{"formula": "V9FeSiNi30Sn3", "sg": "Pmmn, No. 59", "xc": "ML-r2SCAN", "K0 [GPa]": 212}
{"formula": "Fm-3m Cu(110) on P63/mmc WS2(0001)", "xc": "ML-r²SCAN+rVV10 with HSE06 band edges", "remark": "this method failed a lab check", "Schottky barrier height for electrons [eV]": 0.5}